Surrogate-model predictions

* 2H-aluminum nitride, magnesium-cobalt pair ($\mathrm{Mg_{Al}}$–$\mathrm{Co_{i}}$): surrogate HSE06 hybrid DFT pairing energy for $\mathrm{Mg_{Al}}$′ + $\mathrm{Co_{i}}^{×}$ ⇌ ($\mathrm{Mg_{Al}}$–$\mathrm{Co_{i}}$)′ (positive if bound) 0.35 eV
* HfSiO4 (I41/amd), Nb on Si's site next to Sr on Hf's site: estimated HSE06 hybrid DFT pairing energy for $\mathrm{Nb_{Si}}^{•}$ + $\mathrm{Sr_{Hf}}$′′ ⇌ ($\mathrm{Nb_{Si}}$–$\mathrm{Sr_{Hf}}$)′ (positive if bound) 0.9 eV
* wurtzite gallium nitride, aluminum-hafnium pair ($\mathrm{Al_{Ga}}$–$\mathrm{Hf_{Ga}}$): surrogate HSE06 hybrid DFT pairing energy for $\mathrm{Al_{Ga}}^{×}$ + $\mathrm{Hf_{Ga}}^{•}$ ⇌ ($\mathrm{Al_{Ga}}$–$\mathrm{Hf_{Ga}}$)$^{•}$ (positive if bound) 0.02 eV
* Cu2O (Pn-3m), Be on Cu's site next to interstitial C: surrogate HSE06 hybrid DFT pairing energy for Fermi energy at mid-gap (positive if bound) 1.47 eV